Estimated by a model fitted to DFT

Compound, Space group, Case, Functional, Remark, Result
sapphire (Al2O3), -, Mg on Al's site next to P on O's site, ML-predicted HSE06, shallow levels aren't counted, ε(+4/+3) above the valence band maximum 1.41 eV
baddeleyite-type HfO2, -, nearest-neighbor pair of interstitial Hf and Te replacing an O atom, surrogate HSE06, -, energy gain upon Te_O(0) + Hf_i(-1) → Te_O–Hf_i(-1) 1 eV
4H-SiC, P63mc, "Be on Si's site next to vanadium (V, which isn't a vacancy) on Si's site", ML-estimated HSE, -, "Eb (Be_Si^-1 + vanadium_Si^0 -> (Be_Si–vanadium_Si)^-1, positive if bound) 1.14 eV"
wurtzite GaN, P63mc, N_i-O_i pair, surrogate HSE06, -, binding energy associated with N_i(0) + O_i(0) → N_i–O_i(0) 1.19 eV